Estimated by a model fitted to DFT

When I incorporated on the O sublattice next to interstitial vanadium in monoclinic HfO2 is calculated with estimated HSE, the binding energy Eb (energy cost of separating the pair) for neutral defects is 1.22 eV.